Approximate values: calculated results with some random noise added.

The predicted band offset VBM(bottom layer) − VBM(top layer) for a HfSSe/WSe2 heterobilayer (remark: this method failed a lab check: barrier for holes), using approximate r2SCAN+rVV10 with HSE06 band edges, is about 0.50 eV.
[approximate r2SCAN+rVV10 with HSE06 band edges] The band offset VBM(bottom layer) − VBM(top layer) for MoSe2 on HfNBr (remark: this method failed a lab check: barrier for holes) is -1.38 eV.
Estimated band offset VBM(bottom layer) − VBM(top layer) for a MoSeTe/MoTeS heterobilayer (remark: unreliable, as it has next to no gap; this method failed a lab check: barrier for holes) (approximate r2SCAN+rVV10 with HSE06 band edges): about -1.5 eV.
For the band offset VBM(bottom layer) − VBM(top layer) for a MoxW1−xS2 (x = 0.5)/ZrSeS heterobilayer (remark: this method failed a lab check: barrier for holes), the approximate r2SCAN+rVV10 with HSE06 band edges value is -0.33 eV.
The predicted band offset VBM(bottom layer) − VBM(top layer) for a SnS2/WSeTe heterobilayer (remark: unreliable, as it has next to no gap; this method failed a lab check: barrier for holes), using approximate r2SCAN+rVV10 with HSE06 band edges, is about 2.8 eV.
Density functional theory with approximate r2SCAN+rVV10 with HSE06 band edges puts the band offset VBM(bottom layer) − VBM(top layer) for a PtSSe/SiH heterobilayer (remark: this method failed a lab check: barrier for holes) at about 0.24 eV.
Result for a Sb2Te2Se/PtSTe heterobilayer (remark: this method failed a lab check: barrier for holes), approximate r2SCAN+rVV10 with HSE06 band edges level, band offset VBM(bottom layer) − VBM(top layer): about 0.10 eV.
Method: approximate r2SCAN+rVV10 with HSE06 band edges; property: band offset VBM(bottom layer) − VBM(top layer); structure: WTe2 on WSSe (remark: this method failed a lab check: barrier for holes); value: -0.65 eV.
Here the band offset VBM(bottom layer) − VBM(top layer) for a WSTe/HfSeS heterobilayer (remark: unreliable, as it has next to no gap; this method failed a lab check: barrier for holes) is given by approximate r2SCAN+rVV10 with HSE06 band edges as -1.34 eV.
Density functional theory with approximate r2SCAN+rVV10 with HSE06 band edges puts the band offset VBM(bottom layer) − VBM(top layer) for a MoS2/MoSi2N4 heterobilayer (remark: this method failed a lab check: barrier for holes) at about 0.2 eV.
In the case of HfS2 on TeO2 (remark: this method failed a lab check: barrier for holes), the band offset VBM(bottom layer) − VBM(top layer) from approximate r2SCAN+rVV10 with HSE06 band edges is about 0.56 eV.
